# Neural-network predictions for possibly hypothetical materials

the Ni(001)–antifluorite-structured Li2O(111) interface was studied in ML-r2SCAN+rVV10 (remark: this method failed a lab check), where its work of separation W_sep equals 0.92 J m⁻².
Within ML-r2SCAN+rVV10, the W(110)–Ga2O3(11−20) (corundum type) interface (remark: this method failed a lab check) is found to have a work of separation W_sep of 2.73 J m⁻².
Ru(0001) on VB(101) (CrB structure) was studied in ML-r2SCAN+rVV10 (remark: this method failed a lab check), where its work of separation W_sep equals 5.04 J m⁻².
the Pb(001)–In2O3(0001) (corundum type) interface was studied in ML-r2SCAN+rVV10 (remark: this method failed a lab check), where its work of separation W_sep equals 0.96 J m⁻².
Within ML-r2SCAN+rVV10, the Pt(111)–ζ-Fe2N-structured Mo2C(111) interface (remark: this method failed a lab check) is found to have a work of separation W_sep of 4.08 J m⁻².
the Al3Sc(111)–lithium niobate-structured LiTaO3(11−20) interface was studied in ML-r2SCAN+rVV10 (remark: this method failed a lab check), where its work of separation W_sep equals 1.46 J m⁻².
the Cd(0001)–delafossite-structured CuAlO2(01−12) interface was studied in ML-r2SCAN+rVV10 (remark: this method failed a lab check), where its work of separation W_sep equals 0.65 J m⁻².
the Tl(0001)–matlockite-structured BiOCl(001) interface was studied in ML-r2SCAN+rVV10 (remark: this method failed a lab check), where its work of separation W_sep equals 0.32 J m⁻².